InGa4CuAg4Se10 (space group Pna21)
functional: ML-r²SCAN
largest longitudinal e: 0.1 C/m²

yttrium copper molybdenum oxide (Y3CuMo2O8) (space group C2/c, No. 15)
functional: ML-HSE
birefringence: 0.19